amorphous S89Al11 oxide by ML-r²SCAN (remark: a learned potential made the glass) => static dielectric constant 5.46
amorphous Hf0.55La0.45Ox by ML-r²SCAN (remark: a learned potential made the glass) => static dielectric constant 22.0
amorphous Ge–As–Se (4 at.% Ge, 30 at.% As and 66 at.% Se) by ML-r²SCAN (remark: a learned potential made the glass) => static dielectric constant 10.2
amorphous Ta0.61Si0.19Y0.18La0.02Ox by ML-r²SCAN (remark: a learned potential made the glass) => static dielectric constant 14.8
amorphous Sn0.54In0.29La0.17Ox by ML-r²SCAN (remark: a learned potential made the glass) => static dielectric constant 16.4
amorphous Si-Zr-O-N (cation ratio Si:Zr = 76:24, N/(N+O) = 0.43) by ML-r²SCAN (remark: a learned potential made the glass) => static dielectric constant 9.5
amorphous Ti58Al26Bi16 oxide by ML-r²SCAN (remark: a learned potential made the glass) => static dielectric constant 23.8
amorphous Al15Se85 by ML-r²SCAN (remark: a learned potential made the glass) => static dielectric constant 8.8
amorphous Si0.42Hf0.38Bi0.2Ox by ML-r²SCAN (remark: a learned potential made the glass) => static dielectric constant 11.8
amorphous Hf0.43Ta0.32K0.25Ox by ML-r²SCAN (remark: a learned potential made the glass) => static dielectric constant 15.1
amorphous Ti84Nb16 oxide by ML-r²SCAN (remark: a learned potential made the glass) => static dielectric constant 31.6
amorphous Si23Se55Sb22 by ML-r²SCAN (remark: a learned potential made the glass) => static dielectric constant 11.4
amorphous Sr0.52Ta0.48Ox by ML-r²SCAN (remark: a learned potential made the glass) => static dielectric constant 14.0
amorphous HfBaAlOx (Hf:Ba:Al = 76:14:10) by ML-r²SCAN (remark: a learned potential made the glass) => static dielectric constant 16.7
amorphous In–Ge–Se (27 at.% In, 31 at.% Ge and 42 at.% Se) by ML-r²SCAN (remark: a learned potential made the glass) => static dielectric constant 25.8
amorphous Sn50In39Ga11 oxide by ML-r²SCAN (remark: a learned potential made the glass) => static dielectric constant 15.0